Estimates, from a fitted model

# ML-estimated lattice constant c [Å]; ML-estimated thermal conductivity [W/m·K]
LaSnPd2 (P63/mmc) | 10.35 11
CoTi<sub>6</sub>Ge<sub>2</sub> (No. 189) | 2.858 14
Al<sub>2</sub>Hf<sub>2</sub>Sr (No. 129) | 11.15 15
W<sub>2</sub>PbO<sub>6</sub> (No. 166) | 8.64 13
Mg<sub>0.9</sub>Pb<sub>0.1</sub> (No. 194) | 5.61 28
AsH<sub>3</sub>PbC<sub>2</sub>O<sub>3</sub> (No. 148) | 9.51 1.5
Ti<sub>3</sub>Sm<sub>2</sub>Se<sub>3</sub>N<sub>4</sub> (No. 113) | 7.44 3.3
LiAl<sub>3</sub>Te<sub>8</sub>H<sub>6</sub>C<sub>24</sub> (No. 148) | 11.48 3.5